{"compound": "Ga1 Rh2 Zn6", "space_group": "#71", "method": "ML-r²SCAN", "free-carrier plasma frequency [eV]": 4.77}
{"compound": "Pd2 Rh1 Tb1", "space_group": "#62", "method": "ML-r²SCAN", "free-carrier plasma frequency [eV]": 2.98}